Compound & Space group & Functional & Predicted Eg [eV] \\
\hline
Y2Cu3Sb & Pmm2, #25 & ML-r2SCAN+rVV10 & 0.0 \\
HgNiO2 & R-3m, #166 & ML-r2SCAN+U & 1.1 \\